Surrogate-model predictions

SrHg (111)/Nb<sub>5</sub>Si<sub>3</sub> (101)
functional: ML-r2SCAN+rVV10
work of separation: 2.1 J/m²

Sb (0001)/SrCuAs (0001)
functional: ML-r2SCAN+rVV10
remark: this method failed a lab check: work of separation
work of separation: 0.8 J/m²

P42/mnm RuO2(110) on P-4m2 HgCdTe2(100) [zincblende (110)]
functional: ML-r2SCAN+rVV10
remark: this method failed a lab check: work of separation
work of separation: 1 J/m²

LaS (100)/YPt<sub>3</sub> (110)
functional: ML-r2SCAN+rVV10
work of separation: 2.9 J/m²

R-3m HgIn(01-12) on R-3m KPrO2(10-14)
functional: ML-r2SCAN+rVV10
remark: this method failed a lab check: work of separation
work of separation: 0.6 J/m²

I4/mcm Zr2Si(211) on P4/nmm LaOF(101)
functional: ML-r2SCAN+rVV10
remark: this method failed a lab check: work of separation
work of separation: 1.4 J/m²

P6/mmm TiB2(0001) on P-4m2 Si3Ge(210) [diamond structure (310)]
functional: ML-r2SCAN+rVV10
remark: this method failed a lab check: work of separation
work of separation: 3.9 J/m²

Im-3m V(111) on P42/mnm MnO2(100)
functional: ML-r2SCAN+rVV10
remark: this method failed a lab check: work of separation
work of separation: 5.1 J/m²

Pm-3m AuZn(110) on C2/m Zn2V2O7(021)
functional: ML-r2SCAN+rVV10
remark: this method failed a lab check: work of separation
work of separation: 1 J/m²

P63/mmc V2AlC(0001) on Fddd TiSi2(111)
functional: ML-r2SCAN+rVV10
work of separation: 4 J/m²

Mo<sub>5</sub>Si<sub>3</sub> (110)/TiW (100) [bcc (100)]
functional: ML-r2SCAN+rVV10
work of separation: 4.4 J/m²

HgPo (100)/InOF (011)
functional: ML-r2SCAN+rVV10
remark: this method failed a lab check: work of separation
work of separation: 0.5 J/m²

PbSe (100)/cubic SrZrO<sub>3</sub> (100)
functional: ML-r2SCAN+rVV10
work of separation: 1.2 J/m²

Ta<sub>2</sub>GaC (0001)/Na (110)
functional: ML-r2SCAN+rVV10
work of separation: 1.6 J/m²

CoSi<sub>2</sub> (110)/K<sub>3</sub>Sb (0001)
functional: ML-r2SCAN+rVV10
remark: this method failed a lab check: work of separation
work of separation: 0.9 J/m²

Be (0001)/PbBr<sub>2</sub> (001)
functional: ML-r2SCAN+rVV10
remark: this method failed a lab check: work of separation
work of separation: 0.3 J/m²

PtSi (100)/YCuO<sub>2</sub> (10-10)
functional: ML-r2SCAN+rVV10
remark: this method failed a lab check: work of separation
work of separation: 1.5 J/m²

ZnAl<sub>2</sub>Se<sub>4</sub> (100)/CaHCl (001)
functional: ML-r2SCAN+rVV10
work of separation: 0.2 J/m²

Nb<sub>3</sub>S<sub>4</sub> (10-10)/TlErS<sub>2</sub> (0001)
functional: ML-r2SCAN+rVV10
remark: this method failed a lab check: work of separation
work of separation: 0.8 J/m²

Pmmn RuB2(110) on Fm-3m Ca(111)
functional: ML-r2SCAN+rVV10
work of separation: 2.7 J/m²

Fd-3m NdPt2(111) on P63/mmc AgCoO2(0001)
functional: ML-r2SCAN+rVV10
remark: this method failed a lab check: work of separation
work of separation: 3.5 J/m²

LaRu<sub>2</sub> (100)/cubic LaAlO<sub>3</sub> (100)
functional: ML-r2SCAN+rVV10
remark: this method failed a lab check: work of separation
work of separation: 2.1 J/m²

NiGe (101)/CoGa (110)
functional: ML-r2SCAN+rVV10
work of separation: 2.8 J/m²

P63/mmc AuSn(0001) on I4/mmm TaNi2(110)
functional: ML-r2SCAN+rVV10
work of separation: 2.6 J/m²

PrHg (111)/ThN (111)
functional: ML-r2SCAN+rVV10
work of separation: 2 J/m²

CuPd (110)–LiGaO<sub>2</sub> (100) interface
functional: ML-r2SCAN+rVV10
remark: this method failed a lab check: a work of adhesion's change between two substrates
work of separation: 1.7 J/m²

HgIn (01-12)/VB<sub>2</sub> (10-12)
functional: ML-r2SCAN+rVV10
work of separation: 2.4 J/m²

ScPt (110)/TiS<sub>2</sub> (0001)
functional: ML-r2SCAN+rVV10
remark: this method failed a lab check: work of separation
work of separation: 1.8 J/m²

ZnAl<sub>2</sub>O<sub>4</sub> (100)/NdS<sub>2</sub> (010)
functional: ML-r2SCAN+rVV10
work of separation: 1.8 J/m²

CoSn (10-10)/Mg<sub>3</sub>NF<sub>3</sub> (100)
functional: ML-r2SCAN+rVV10
remark: this method failed a lab check: work of separation
work of separation: 1.2 J/m²

Pd<sub>2</sub>B (101)/GaP (110)
functional: ML-r2SCAN+rVV10
remark: this method failed a lab check: work of separation
work of separation: 1.5 J/m²

ZnGeN<sub>2</sub> (010)/ZnO (11-20)
functional: ML-r2SCAN+rVV10
work of separation: 3.2 J/m²